Estimated by a model fitted to DFT

CoAl(110) on B-ended MoB2(0001) (rhombohedral MoB2 structure)
functional: ML-estimated r2SCAN+rVV10
remark: this method has passed no lab check, and failed one on pairs that react
work of separation: 3.8 J/m2

cubic LaRh2 (110) on top of orthorhombic In4Te3 (010)
functional: ML-estimated r2SCAN+rVV10
remark: this method failed a lab check: work of separation
work of separation: 1.4 J/m2